# Values estimated by a neural network

Calculations on ClLa$_6$NNd$_2$O$_{10}$ [P$\bar{6}$c2] with ML-r²SCAN (remark: 4f levels left out) yield a predicted electronic band gap of 2.48 eV.

Calculations on a (331)-oriented fcc Cr surface with ML-r²SCAN yield a work function Φ of 4.21 eV.

With ML-r2SCAN with HSE06 band edges, we obtain for Ni replacing Y in Ge$_2$O$_7$Y$_2$ [Fd$\bar{3}$m] (remark: further charges may be stable) a (0/-1) level relative to the valence band maximum of 1.57 eV.

With ML-r²SCAN, we obtain for Hf$_3$N$_{14}$Rb$_2$ [Pban] a static dielectric constant ε$_0$ of 11.7.

Calculations on Cu$_2$Lu$_3$O$_7$Rh [P3m1] with ML-r2SCAN+U yield a bulk elastic modulus of 151 GPa.

Calculations on the AlSb–Ga$_{0.375}$Al$_{0.625}$Sb heterointerface on a (001) Zn$_{0.1875}$Mg$_{0.8125}$Te substrate with ML-HSE06+SOC (remark: this method failed a lab check) yield a conduction band offset of Al$_{0.625}$Ga$_{0.375}$Sb with respect to AlSb of -0.10 eV.

Calculations on Al replacing Hf in BaHfN$_2$ [P4$_2$/mnm] (in the growth limit that most favours this defect) with ML-r2SCAN with HSE06 band edges (remark: further charges may be stable) yield an E$_{form}$ (E$_F$ at midgap) of 1.60 eV.

With ML-r2SCAN+rVV10 with HSE06 band edges, we obtain for monolayer MoSe$_2$ in contact with Ti$_2$CCl$_2$ (remark: this method failed a lab check) an n-SBH of 0.92 eV.